Neural-network predictions for known or invented materials:

formula; space group; case; method; remark; result
LaScAu4; P4/mmm; -; ML-DFT (r2SCAN); -; interband ε2 (0.75 eV) 22
Sn3AsS6; P21/m; -; ML-r²SCAN+rVV10; -; elastic constant (C66) 19 GPa
Mo2CrMn; Fm-3m; -; ML-DFT (r2SCAN); -; elastic constant (C44) 84 GPa
InBa3P3; P21/c; indium self-interstitial; ML-hybrid DFT (HSE06); further charges may be stable; transition level below conduction band (+1/0) 0.3 eV